Sr3SnBr8 [C222] by ML-r²SCAN+rVV10 → hole eff. mass 2.2 m₀